Estimates for ideal, clean interfaces

At the ML-estimated r²SCAN+rVV10 level, Pna2_1 ZnSiN2(010) on top of R-3c AlF3(01-12) shows a work of separation of 1.6 J/m².

At the ML-estimated r²SCAN+rVV10 level, P-3m1 Sc2C(0001) on top of Fm-3m Mg2Ge(111) (remark: this method failed a lab check: work of separation) shows a work of separation of 1.4 J/m².

According to ML-estimated r²SCAN+rVV10, the Pd(111)/scheelite-type CaMoO4(001) interface (remark: this method failed a lab check: a work of adhesion's change between two substrates) has a work of separation of 0.8 J/m².

According to ML-estimated r²SCAN+rVV10, P6_3/mmc Cr2AlC(0001) on top of P6_3/mmc AlTi4N3(0001) has a work of separation of 5.6 J/m².